Calculated results with some random noise added

## C (Fd-3m), Ge on C's site next to Sn on C's site
approximate HSE06 hybrid DFT results
remark: Ge_C–Sn_C(0) may not be converged
binding energy of the complex (Ge_C^{0} + Sn_C^{0} -> (Ge_C–Sn_C)^{0}, energy cost of separating the pair): -3.57 eV

## Si, Ga_Si–V_Si
approximate HSE06 hybrid DFT results
(0/−1) defect level above the top of the valence band: 0.83 eV